Machine-learning estimates, not calculations

Within estimated HSE06, the P_O-O_Hf complex in hafnium oxide in Pca21, #29 (remark: shallow levels aren't counted) is found to have a transition level above valence band (+1/-1) of 3.17 eV.